cubic AlAs(111)A with a cubic Sc3InN(111) overlayer was studied in ML-r2SCAN+rVV10 with HSE06 band edges (remark: this method failed a lab check), where its electron barrier height equals 0.69 eV.
Within ML-r2SCAN+rVV10 with HSE06 band edges, cubic Mg2GeO4(111) with a cubic LaMg3(111) overlayer (remark: this method failed a lab check) is found to have an electron barrier height of 0.67 eV.
cubic SiGe(110) with a hexagonal Pt2B(10-10) overlayer was studied in ML-r2SCAN+rVV10 with HSE06 band edges (remark: this method failed a lab check), where its electron barrier height equals 0.84 eV.
Within ML-r2SCAN+rVV10 with HSE06 band edges, rhombohedral Al2O3(11-23) with a tetragonal Nb4O5(100) overlayer (remark: this method failed a lab check) is found to have an electron barrier height of 4.05 eV.